Neural-network predictions for real and hypothetical materials

Formula & Space group & Method & F$_{vib}$(200 K) [meV atom⁻¹] \\
\hline
NaU$_3$Fe$_7$O$_{20}$ & P2$_1$ & ML-r2SCAN+U & 51.7 \\
TiRh$_3$Mo & Pm$\bar{3}$m & ML-r2SCAN & 8.5 \\
Ca$_3$AlIn$_2$Si$_3$P$_6$O$_{28}$ & P$\bar{1}$ & ML-r2SCAN & 84.1 \\
MgCuSi$_4$Se$_{10}$ & P4/ncc & ML-r2SCAN & 10.4 \\
CaGe3 & I4/mmm & ML-r2SCAN & -5.6 \\
ScRuS & Fm-3m & ML-r2SCAN & 19.1 \\
Li$_2$In$_2$Se$_3$Te & C2 & ML-r2SCAN+rVV10 & 2.8 \\
KRuO2F2 & P-4m2 & ML-r2SCAN+U & 39.7 \\
BaCu$_2$Bi$_2$ & I$\bar{4}$2m & ML-r2SCAN+rVV10 & -28.0 \\
ScInAl$_2$O$_6$ & P2$_1$/m & ML-r2SCAN & 71.8 \\
CaBe$_2$P$_6$ & Cc & ML-r2SCAN & 50.4 \\
RbNaO & P4/nmm & ML-r2SCAN & 10.0 \\
K$_2$Rb$_2$PuMnSe$_5$ & Cmc2$_1$ & ML-r2SCAN+rVV10 & -17.3 \\
Mn$_3$SiTc$_3$SnO$_{16}$ & P2$_1$ & ML-r2SCAN+U & 64.1 \\
Cu4GeSn & P4/mmm & ML-r2SCAN & -5.3 \\
Y5Li3C4 & P4/mbm & ML-r2SCAN & 41.3 \\
Ca$_2$Ti$_3$Te$_8$ & P2$_1$ & ML-r2SCAN & -10.9 \\
CsYbO$_2$ & P3m1 & ML-r2SCAN+rVV10 & 20.2 \\
Ir2FeGeO6 & I4/mmm & ML-r2SCAN+U & 60.4 \\
Tl3Ni6Hg2As3O20 & I-4m2 & ML-r2SCAN+U & 50.8 \\
BaCaMgCuS$_4$ & P$\bar{4}$2c & ML-r2SCAN & 11.9 \\
CuPtBiO$_6$ & F222 & ML-r2SCAN & 52.3 \\
Ra2CuUO6 & P4/m & ML-r2SCAN & 27.6 \\
La$_2$ScRh$_4$Ga$_3$ & P$\bar{4}$m2 & ML-r2SCAN & -4.9 \\
BiIn$_2$AlS$_6$ & P2$_1$/m & ML-r2SCAN+rVV10 & 16.6 \\
CuI2 & C2/m & ML-r2SCAN+rVV10 & -27.5 \\
B6C & R-3m & ML-r2SCAN & 133.9 \\
LaSbSiO6 & C2/m & ML-r2SCAN & 69.2 \\
La4Y4MgZr4Cu & Fd-3m & ML-r2SCAN & -17.8 \\
Y$_6$TaO$_8$ & Fm$\bar{3}$m & ML-r2SCAN & 41.0 \\
Li$_5$As$_2$P$_3$H$_{10}$Se$_{10}$ & P2/c & ML-r2SCAN+rVV10 & 83.2 \\
Zn$_2$SiS$_4$ & I$\bar{4}$2m & ML-r2SCAN & 30.2 \\